Approximate values from a learned model for materials that may not exist (not first-principles results):

ML-r2SCAN meta-GGA run on ZnAl3GeN5 (space group P2221) (remark: without LO-TO splitting) finished: maximum zone-center phonon frequency (no LO-TO splitting) = 829 cm^-1
ML-r2SCAN+rVV10 with HSE06 band edges run on Au(111)/MgGa2O4(001) (spinel type) interface finished: n-SBH = 2.3 eV
ML-r2SCAN on a learned potential's paths run on AlAs3O9 (space group P21/m), Al vacancy diffusion, ion charge: 3, path: the easiest finished: diffusion energy barrier = 2.5 eV
ML-r2SCAN with HSE06 band edges run on sphene (calcium titanium silicate) (space group C2/c), Si on the Ti site (remark: further charges may be stable) finished: (+/0) donor level above the valence band = 1.3 eV
ML-r2SCAN+rVV10 with HSE06 band edges run on orthorhombic TiGe2(010)/orthorhombic Sn2S3(001) (remark: this method failed a lab check) finished: n-SBH = 0.5 eV
ML-r2SCAN meta-GGA run on Lu2Zn4Ge7O21 (space group P3112) finished: shear modulus G = 52 GPa
ML-r2SCAN+rVV10 with HSE06 band edges run on 1L-MoTe2 in contact with Fe(110) (remark: this method failed a lab check) finished: n-SBH = 0.7 eV
ML-r2SCAN+rVV10 with HSE06 band edges run on 1L-MoTe2 in contact with 1T-TaSe2 (remark: this method failed a lab check) finished: n-SBH = 1.1 eV
ML-r2SCAN meta-GGA run on rhenium (Re) (space group P63/mmc), dilute limit of Cu doping finished: solution energy referenced to the solute's elemental chemical potential = 0.7 eV
ML-r2SCAN meta-GGA run on BaCa14Mg2In2Ag (space group Cmcm) finished: K0 = 22 GPa
ML-r2SCAN meta-GGA run on Fr3RuO4 (space group I4/mmm) finished: effective mass of holes = 13 m0
ML-r2SCAN meta-GGA run on CaGeSO6 (space group P-6c2), temperature: 300 finished: r2SCAN-BTE orientationally averaged lattice thermal conductivity at 300 K in the isotopically pure limit = 16 W/(m·K)
ML-r2SCAN+rVV10 with HSE06 band edges run on cubic ZnS(111)A with a trigonal HfSe2(0001) overlayer finished: valence-band offset (HfSe2 minus ZnS) = -0.2 eV
ML-BEEF-vdW, on RPBE's structures run on Mn3GaC2 (space group P63/mmc), (10-10) face finished: energy of adsorption Ead of chlorine at the BEEF-vdW level = -1.1 eV
ML-r2SCAN meta-GGA run on Li3YN2 (space group P21/c) (remark: without LO-TO splitting) finished: maximum zone-center phonon frequency (no LO-TO splitting) = 678 cm^-1
ML-r2SCAN+rVV10 run on 1L-SnS in contact with Ni(111) finished: work of adhesion W_adh for rigid separation = 1.7 J/m²
ML-HSE06 hybrid DFT run on Na2CeCdO4 (space group P2/m) finished: ε∞ = 3.8
an ML model of a learned potential run on amorphous As14Sb12S45Te29 finished: mass density (ρ) = 4.3 g/cc
ML-r2SCAN+rVV10 run on Pnma NiSi(111) on Pnma MoO3(100) (remark: this method failed a lab check) finished: work of separation (WoS) = 1.4 J/m²
ML-HSE06 hybrid DFT run on Mn3ZrSe4 (space group P-43m) finished: ε∞ = 5.7
ML-r2SCAN+rVV10 run on monolayer BiOBr on AuIn2(111) finished: work of adhesion W_adh for rigid separation = 0.3 J/m²
ML-r2SCAN meta-GGA run on Li2Zn3Cu4Ge3Se12 (space group P-1) finished: static relative permittivity = 11
ML-r2SCAN+rVV10 run on rhombohedral Bi3Se4(0001)/rhombohedral MgPSe3(0001) (remark: this method failed a lab check) finished: work of separation (WoS) = 0.2 J/m²
ML-r2SCAN meta-GGA run on ZrMo2/InP(110) metal-semiconductor junction finished: specific interfacial energy = -0.3 J/m²